# Learned estimates of DFT results for possibly hypothetical materials (not first-principles results)

At the ML-r2SCAN with HSE06 band edges level, a vacancy on the silver sublattice in AlAgSeTe [Cc] (defect formation energy minimized over growth conditions) (remark: further charges may be stable) shows a formation energy (EF = Eg/2) of -0.10 eV.

According to an ML model of the study of a defect (r2SCAN, against HSE06's band edges), an interstitial mercury atom in Y₂Ba₂O₅ [C2/m] (remark: further charges may be stable) has an E_f(defect) at EF = (EV + EC)/2 for the most favorable chemical potentials of 2.67 eV.

According to ML-r2SCAN+rVV10 with HSE06 band edges, a vacancy on the aluminum sublattice in AlLi₃P₂ [Cmce] (defect formation energy minimized over growth conditions) (remark: further charges may be stable) has a formation energy (EF = Eg/2) of 2.40 eV.

According to ML-r2SCAN with HSE06 band edges, a manganese-for-tin substitution in SnNiHf [F-43m] (defect formation energy minimized over growth conditions) (remark: further charges may be stable) has a formation energy (EF = Eg/2) of 1.71 eV.

At the ML-r2SCAN with HSE06 band edges level, Ca on Ta's site in Ca4Ta2O9 [P21/c] (in the growth that favours it most) (remark: further charges may be stable) shows a formation energy (EF = Eg/2) of 1.92 eV.

At the ML model of the study of a defect (r2SCAN+rVV10, against HSE06's band edges) level, interstitial N in Hg2CdO3 [Cc] (remark: further charges may be stable) shows an E_f(defect) at EF = (EV + EC)/2 for the most favorable chemical potentials of 3.40 eV.

According to ML-r2SCAN+rVV10 with HSE06 band edges, S vacancy in MgZn4S5 [R3m] (in the growth that favours it most) (remark: further charges may be stable) has a formation energy (EF = Eg/2) of 2.02 eV.

At the ML-r2SCAN with HSE06 band edges level, Co on O's site in BaZr2O5 [Pnma] (in the growth that favours it most) (remark: further charges may be stable) shows a formation energy (EF = Eg/2) of 1.75 eV.

At the ML model of the study of a defect (r2SCAN, against HSE06's band edges) level, an interstitial hydrogen atom in PtRb₂ [Fm-3m] (remark: further charges may be stable) shows an E_f(defect) at EF = (EV + EC)/2 for the most favorable chemical potentials of 0.73 eV.

According to ML-r2SCAN with HSE06 band edges, a chlorine-for-oxygen substitution in MnNi₂O₃ [P-3m1] (defect formation energy minimized over growth conditions) (remark: further charges may be stable) has a formation energy (EF = Eg/2) of 2.79 eV.

At the ML-r2SCAN with HSE06 band edges level, a boron-for-cadmium substitution in CdV₂Li₁₅P₃S₇ [P2₁2₁2₁] (defect formation energy minimized over growth conditions) (remark: further charges may be stable) shows a formation energy (EF = Eg/2) of 1.76 eV.

At the ML-r2SCAN+rVV10 with HSE06 band edges level, a silicon-for-aluminum substitution in chalcopyrite Ga₀.₅Al₀.₅P (defect formation energy minimized over growth conditions) (remark: further charges may be stable) shows a formation energy (EF = Eg/2) of 0.02 eV.

At the ML-r2SCAN with HSE06 band edges level, a vacancy on the carbon sublattice in K₂C₂O₄ [P2₁/c] (defect formation energy minimized over growth conditions) (remark: further charges may be stable) shows a formation energy (EF = Eg/2) of 2.73 eV.

At the ML model of the study of a defect (r2SCAN, against HSE06's band edges) level, a copper-for-gallium substitution in Ga₅Y₃O₁₂ garnet (remark: further charges may be stable) shows an E_f(defect) at EF = (EV + EC)/2 for the most favorable chemical potentials of 0.72 eV.

At the ML model of the study of a defect (r2SCAN, against HSE06's band edges) level, interstitial Mg in SiO2 [C2/c] (remark: further charges may be stable) shows an E_f(defect) at EF = (EV + EC)/2 for the most favorable chemical potentials of 1.85 eV.

According to ML-r2SCAN+rVV10 with HSE06 band edges, an arsenic-for-gallium substitution in GaCuTe₂ [I-42d] (defect formation energy minimized over growth conditions) (remark: further charges may be stable) has a formation energy (EF = Eg/2) of 1.30 eV.

At the ML model of the study of a defect (r2SCAN, against HSE06's band edges) level, an iron-for-zinc substitution in SnZn₂O₄ [Pbca] (remark: further charges may be stable) shows an E_f(defect) at EF = (EV + EC)/2 for the most favorable chemical potentials of -0.88 eV.

According to ML-r2SCAN with HSE06 band edges, La on Sr's site in SrCO3 [Pm] (in the growth that favours it most) (remark: further charges may be stable) has a formation energy (EF = Eg/2) of 0.15 eV.

According to ML-r2SCAN with HSE06 band edges, a magnesium-for-scandium substitution in perovskite ScYO₃ (defect formation energy minimized over growth conditions) (remark: further charges may be stable) has a formation energy (EF = Eg/2) of -0.77 eV.

According to ML-r2SCAN with HSE06 band edges, a titanium-for-silicon substitution in MgCa₄Si₂N₆ [Fddd] (defect formation energy minimized over growth conditions) (remark: further charges may be stable) has a formation energy (EF = Eg/2) of 0.68 eV.

At the ML-r2SCAN+rVV10 with HSE06 band edges level, a nitrogen-for-tellurium substitution in SrSb₂Te₄ [P3₁21] (defect formation energy minimized over growth conditions) (remark: further charges may be stable) shows a formation energy (EF = Eg/2) of 2.86 eV.

According to ML-r2SCAN with HSE06 band edges, F on O's site in Hf3ZrO8 [P1] (in the growth that favours it most) (remark: further charges may be stable) has a formation energy (EF = Eg/2) of -1.40 eV.

According to an ML model of the study of a defect (r2SCAN, against HSE06's band edges), an interstitial hydrogen atom in AlScTe₃ [Pnma] (remark: further charges may be stable) has an E_f(defect) at EF = (EV + EC)/2 for the most favorable chemical potentials of 1.56 eV.

At the ML model of the study of a defect (r2SCAN, against HSE06's band edges) level, a chromium-for-gallium substitution in ordered Ga₀.₇₅Al₀.₂₅P [I-42m] (remark: further charges may be stable) shows an E_f(defect) at EF = (EV + EC)/2 for the most favorable chemical potentials of 1.54 eV.

According to an ML model of the study of a defect (r2SCAN, against HSE06's band edges), Al on Ti's site in Pb2ZrTiO6 [I4mm] (remark: further charges may be stable) has an E_f(defect) at EF = (EV + EC)/2 for the most favorable chemical potentials of -0.06 eV.

At the ML model of the study of a defect (r2SCAN, against HSE06's band edges) level, an interstitial copper atom in MgO [P6₃mc] (remark: further charges may be stable) shows an E_f(defect) at EF = (EV + EC)/2 for the most favorable chemical potentials of 3.60 eV.

At the ML-r2SCAN with HSE06 band edges level, an aluminum-for-titanium substitution in TiMg₆O₈ [Fm-3m] (defect formation energy minimized over growth conditions) (remark: further charges may be stable) shows a formation energy (EF = Eg/2) of 0.03 eV.

At the ML-r2SCAN with HSE06 band edges level, a vacancy on the selenium sublattice in SnTiB₂Se₆ [R-3] (defect formation energy minimized over growth conditions) (remark: further charges may be stable) shows a formation energy (EF = Eg/2) of 2.18 eV.

According to ML-r2SCAN with HSE06 band edges, N on O's site in SrSeO3 [P21/m] (in the growth that favours it most) (remark: further charges may be stable) has a formation energy (EF = Eg/2) of 3.35 eV.

At the ML model of the study of a defect (r2SCAN, against HSE06's band edges) level, an interstitial potassium atom in AlPO₄ [P2/c] (remark: further charges may be stable) shows an E_f(defect) at EF = (EV + EC)/2 for the most favorable chemical potentials of 1.10 eV.

According to ML-r2SCAN with HSE06 band edges, Si on Be's site in HgBeS2 [Pna21] (in the growth that favours it most) (remark: further charges may be stable) has a formation energy (EF = Eg/2) of 0.56 eV.